Estimates for ideal, clean interfaces

ML-r²SCAN+rVV10 gives P21/c Pd7Se2(100) on Fd-3m SrPd2(111) an interface separation energy of 2.61 J m⁻².
ML-r²SCAN+rVV10 predicts that the Sb(0001)/rutile-type RuO2(101) interface (remark: this method has passed no lab check, and failed one on pairs that react) has a work of interfacial separation per unit area of 0.77 J m⁻².
ML-r²SCAN+rVV10 predicts that the MoP(10-11)/Zn(10-10) interface has an interface separation energy of 2.51 J m⁻².
ML-r²SCAN+rVV10 gives the Sn(110)/YP(100) interface an interface separation energy of 0.83 J m⁻².
ML-r²SCAN+rVV10 gives the Cu(111)/Ga-ended 211 MAX-type Ti2GaC(0001) interface (remark: this method has passed no lab check, and failed one on pairs that react) a work of interfacial separation per unit area of 3.08 J m⁻².
ML-r²SCAN+rVV10 predicts that the ZrTe2(0001)/Sb2TeSe2(0001) interface (remark: this method failed a lab check: work of separation) has an interface separation energy of 0.33 J m⁻².
ML-r²SCAN+rVV10 gives Pm-3m K3OI(100) on Pm-3m CsPbCl3(100) an interface separation energy of 1.19 J m⁻².
ML-r²SCAN+rVV10 predicts that the NiGe(001)/MnGa(001) interface has an interface separation energy of 3.23 J m⁻².
ML-r²SCAN+rVV10 gives the YbIn(111)/Ho(10-10) interface an interface separation energy of 2.52 J m⁻².
ML-r²SCAN+rVV10 gives P6/mmm TiB2(10-11) on Im-3m Cs(110) an interface separation energy of 0.95 J m⁻².
ML-r²SCAN+rVV10 predicts that Pnma ZrGe(010) on I-43m Pd16S7(110) has an interface separation energy of 3.26 J m⁻².
ML-r²SCAN+rVV10 gives the Ca(001)/rock salt-type VC(001) interface (remark: this method has passed no lab check, and failed one on pairs that react) a work of interfacial separation per unit area of 1.83 J m⁻².